Estimates, from a fitted model

For each compound: ML-estimated static relative permittivity; ML-estimated characteristic Debye temperature [K]; ML-estimated fundamental band gap [eV]; ML-estimated total thermal conductivity [W/mK]; ML-estimated bulk modulus [GPa]
VBaNO2: 16 314 1.99 2.5 62
VGdBa2O6 [I4/m, no. 87]: 27 364 2.95 2.4 114
In8Ga24Ir6S21: 15 273 1.81 2.2 72
OsMgO3 [R-3c, no. 167]: 17 480 0.19 7.1 194
Ba2SmNbS6: 40 259 1.46 0.77 65
ZrK2I6O18: 13 229 4.09 1.0 26.5
CoTi2Sr2O7: 25 445 2.32 2.1 121
Ca0.6Nd0.4InO3 [Pnma, no. 62]: 18 444 3.94 2.7 150